Machine-learning estimates, not calculations

Task: estimate the ML-hybrid DFT (HSE06) result for the phosphorus–titanium complex (P_{O}–Ti_{Hf}) in monoclinic hafnium dioxide.
Answer: binding energy ((P_{O}–Ti_{Hf})′ from P_{O}′ + Ti_{Hf}^{×}, > 0 is attractive) 0.74 eV

Task: estimate the ML-predicted hybrid DFT (HSE06) result for Sb on C's site next to Zn on Si's site in 3C-SiC (F-43m).
Answer: binding energy ((Sb_{C}–Zn_{Si})^{×} from Sb_{C}^{•} + Zn_{Si}′, > 0 is attractive) 1.21 eV